Machine-learning estimates, not calculations

crystal; case; theory; result
monoclinic Ga2O3; Y-on-Ga substitution and an extra Fe atom between lattice sites side by side; surrogate HSE06; energy released by the reaction Y_Ga(0) + Fe_i(0) → Y_Ga–Fe_i(0) 0.18 eV
monoclinic HfO2; Sn_Hf substitutional defect next to the N-on-O substitution; ML-predicted HSE06; neutral-state association energy 0.31 eV